Surrogate-model predictions

When Pd on Si's site next to interstitial vanadium (V, which isn't a vacancy) in diamond cubic Si (space group Fd-3m) is calculated with estimated HSE06, the binding energy E_b (positive means attraction) for neutral pair from neutral constituents is 1.6 eV. We ran surrogate HSE06 on the F_N-Mn_i complex in BN (space group F-43m) and found that its binding energy of the complex formed via F_N(+1) + Mn_i(+1) → F_N–Mn_i(+2) is 0.76 eV. We ran ML-estimated HSE06 on Se occupying one S site paired with one O atom in place of a host S atom at nearest-neighbour distance in 2H-MoS2 (space group P63/mmc) and found that its binding energy evaluated at the conduction band's bottom is 0.01 eV. When a vacancy on the Hf sublattice adjacent to the As-on-Hf substitution in HfZrO4 (space group Pc) (an ordered alloy) is calculated with estimated HSE06, the binding energy of the pair in charge state 0 is 0.76 eV. We ran ML-estimated HSE06 on As on the Si site paired with a Si vacancy [-1] in SiC (4H) and found that its diffusion barrier is 4.23 eV. We ran surrogate HSE06 on P on Se's site next to Sn on W's site in 2H-WSe2 (space group P63/mmc) (remark: shallow levels aren't counted) and found that its transition level below conduction band (0/-1) is 1.19 eV. When interstitial boron diffusion in Si2N2O (space group Cmc21) (orthorhombic, charge 0) is calculated with ML-predicted r2SCAN, the migration barrier is 1.92 eV. We ran surrogate HSE06 on Hf migration by the interstitial mechanism in LaAlO3 (space group R-3c) (rhombohedral, charge +4) and found that its migration barrier is 2.79 eV. We ran ML-estimated HSE06 on a F_O substitution next to interstitial Cu in sapphire (Al2O3) and found that its pair binding energy at total charge 0 is 1.78 eV. When the Fe_i defect and the Nb-on-Sn substitution side by side in rutile SnO2 is calculated with ML-HSE06, the fixed-charge binding energy (q = +3) is -0.49 eV. We ran ML-predicted HSE06 on O at an interstitial site as a nearest neighbour of Sn substituting for Y in bixbyite Y2O3 and found that its binding energy of the +2 complex is -0.06 eV. When Sc at a Hf site paired with interstitial Ni in monoclinic HfO2 is calculated with ML-estimated HSE06, the fixed-charge binding energy for Sc_Hf(-1) + Ni_i(+3) → Sc_Hf–Ni_i(+2) is 1.18 eV. When Sn(Ca) diffusing via V(Ca) in the 0 charge state in fluorite CaF2 is calculated with surrogate r2SCAN, the rate-limiting migration barrier is 2.49 eV. We ran ML-estimated r2SCAN on the Te_P–V_P complex in the 0 charge state in zinc-blende GaP and found that its kinetic barrier to long-range diffusion is 3.15 eV. When one Sr atom in place of a host Ga atom next to Zr at a site normally held by Ga in wurtzite GaN is calculated with ML-HSE06, the defect-pair binding energy for Sr_Ga(-1) + Zr_Ga(+1) → Sr_Ga–Zr_Ga(0) is 0.54 eV. We ran surrogate HSE06 on the Be_La-V_La pair in A-type La2O3 (remark: shallow levels aren't counted) and found that its ε(-2/-4) above the valence band maximum is 1.82 eV.